monoclinic In2Hf2O7 (indium hafnium oxide) [C2/m] / ML-DFT (r2SCAN) / CBM effective mass 0.40 m_e
monolayer WSSe (Se side down)/VN(100) / ML-r2SCAN+rVV10 with HSE06 band edges (remark: this method failed a lab check) / barrier height ΦBn 0.57 eV
monoclinic HfBi3 intermetallic [P21/m], (001) slab / ML-r2SCAN+D4 / electron work function 4.18 eV
monoclinic Zn2AsN3 [P2/m] / ML-DFT (r2SCAN) / modulus of rigidity 73 GPa
rhombohedral Ba3YMnS6 (barium yttrium manganese sulfide) [R-3c] / ML-r2SCAN+rVV10 / ΔHf -2.15 eV/atom
monoclinic Mn2V2ZnCr2Sn [Cm] / ML-DFT (r2SCAN) / estimated bandgap energy 0.00 eV
monolayer WSi2N4/HfN(100) / ML-r2SCAN+rVV10 / unrelaxed work of separation W_sep 0.70 J/m^2
Sr4HfTiO8 [Cmmm], (101) surface / ML-DFT (r2SCAN) / surface energy σ 1.03 J/m^2
trigonal BaGe2 (barium germanide) [P3121], vacancy on the Ge sublattice (V_{Ge}) / ML-DFT (r2SCAN) (remark: further charges may be stable) / (+/0) defect level above the top of the valence band 0.20 eV
Nb3Si [Pm-3n], Nb migration by the interstitial mechanism, path: the easiest / ML-r2SCAN on a learned potential's paths / migration barrier Em 0.16 eV
P63mc AlN(10-10) on P63/mmc MoS2(0001) / ML-r2SCAN+rVV10 with HSE06 band edges / band offset VBM(film) − VBM(substrate) -0.97 eV
tetragonal Sr2CoSbO6 [I4/mmm] / ML-r2SCAN+U (remark: without LO-TO splitting) / highest-frequency Γ mode without LO–TO splitting 776 cm^-1
elpasolite Rb2KInF6 / ML-DFT (r2SCAN) / CBM effective mass 0.56 m_e
Sr2ThTiO6 [P21/c], neutral O vacancy, O-rich / ML-DFT (r2SCAN) / E_f 6.49 eV
tetragonal SrMn4Cr8 intermetallic [I4/mmm] / ML-DFT (r2SCAN) / orientation-averaged linear expansion coefficient α(300 K) 14.6 ×10⁻⁶ K⁻¹
monolayer SnS2/Au(111) / ML-r2SCAN+rVV10 / unrelaxed work of separation W_sep 0.62 J/m^2
PdAs2 on top of GaN(10-10) / ML-r2SCAN with HSE06 band edges (remark: this method failed a lab check) / barrier height ΦBn 1.22 eV
trigonal AlSiP [P3m1], Mg incorporated on the Al sublattice (Mg_{Al}), in the growth that favours it most / ML-r2SCAN with HSE06 band edges (remark: further charges may be stable) / defect formation enthalpy with the Fermi energy at midgap 1.08 eV
a-Si35H32C17P16 (2.376 g/cm3) / ML-r2SCAN+rVV10 (remark: a learned potential made the glass) / formation energy 0.10 eV/atom
a-Al2O3-ZrO2-HfO2 (molar ratio 31.6:47.4:21.1) / ML-DFT (r2SCAN) (remark: a learned potential made the glass) / dielectric constant κ (static) 15.8
rhombohedral Hf4ZrC5 (hafnium zirconium carbide) [R-3m] / ML-DFT (r2SCAN) / ΔHf -1.07 eV/atom
S19As2 [P-3], (11-24) surface / ML-RPBE / ΔE_N (RPBE) 1.51 eV
orthorhombic BaY3Mg2NiSb8(110) surface [Imm2] / ML-RPBE / ΔE_N (RPBE) 0.29 eV
a-Te71Sn14Se8As7 / ML-r2SCAN+rVV10 (remark: a learned potential made the glass) / mass per unit volume 5.76 g/cm3